Surrogate-model predictions

{"compound": "R32 Ni3S2(10-11) on P63/mmc Er(10-10)", "method": "estimated r2SCAN+rVV10", "work of separation W_sep [J/m²]": 3.4}
{"compound": "Ni(110) [Fm3̄m] on Sc₄C₃(100) [I4̄3d]", "method": "estimated r2SCAN+rVV10", "remark": "this method failed a lab check: work of separation", "work of separation W_sep [J/m²]": 3.2}
{"compound": "Fddd TiSi2(010) on P4/mmm PdHg(111)", "method": "estimated r2SCAN+rVV10", "work of separation W_sep [J/m²]": 2.8}
{"compound": "I4/mcm Zr2Ni(110) on P-6m2 ZrTe(10-10)", "method": "estimated r2SCAN+rVV10", "work of separation W_sep [J/m²]": 2.1}